MnRh$_{8}$Si$_{2}$Zn (Pm) / ML-PBEsol / electrical resistivity at 300 K: 70 μΩ cm
CN$_{5}$Ti$_{4}$ (I4/m) / ML-r2SCAN / electrical resistivity at 300 K: 51 μΩ cm